Q: What does ML-r²SCAN with HSE06 band edges give for O vacancy in Zr5Te8O22 [P63/m] (remark: further charges may be stable)?
A: The (0/+1) level relative to the valence band maximum is 0.80 eV.

Q: What does ML-HSE06 give for Ge-site S (S_Ge) in Ge4SeTe3 [R3m] (remark: further charges may be stable)?
A: The (0/+1) level relative to the valence band maximum is 0.01 eV.

Q: What does ML-DD-RSH-CAM give for La-site Zr (Zr_La) in FLa3Mo4O16 [P-1] (remark: further charges may be stable)?
A: The (0/+1) level relative to the valence band maximum is 5.20 eV.

Task: estimate the ML-HSE06 result for O-site Cl (Cl_O) in CaGeO3 (calcium metagermanate) [Pnma] (remark: further charges may be stable).
Answer: (0/+1) level relative to the valence band maximum 3.94 eV

Task: estimate the ML-HSE06 result for an O self-interstitial (O_i) in Bi2O6S [Ccce] (remark: further charges may be stable).
Answer: (0/+1) level relative to the valence band maximum 0.58 eV

Task: estimate the ML-HSE06 result for a Te self-interstitial (Te_i) in BeTe4Zn3 [I-42m] (remark: further charges may be stable).
Answer: (0/+1) level relative to the valence band maximum 0.32 eV

Task: estimate the ML-r²SCAN with HSE06 band edges result for Ba-site La (La_Ba) in Ag2BaMgO8V2 [P-3] (remark: further charges may be stable).
Answer: (0/+1) level relative to the valence band maximum 3.32 eV

Task: estimate the ML-HSE06 result for Ga-site Si (Si_Ga) in Ag2Ga2Se3Te [C2] (remark: further charges may be stable).
Answer: (0/+1) level relative to the valence band maximum 1.38 eV